Machine-learning estimates, not calculations

ML-predicted HSE predicts that the In-Nb pair (In(Hf)–Nb(Hf)) in monoclinic hafnium oxide (remark: shallow levels aren't counted) has a (+1/0) level relative to the valence band maximum of 0.35 eV.